Learned estimates of DFT results (not first-principles results).

NbV3O10 (niobium vanadium oxide) [P-1] by ML-r2SCAN+U and PBEsol+U -> maximum polar-mode LO frequency ω_LO 1077 cm-1
SrScIn9Hf(BO3)12 [P3] by ML-DD-r2SCANH with spin-orbit coupling -> smallest vertical gap relative to the band gap E_g, both from DD-r2SCANH 0.178 eV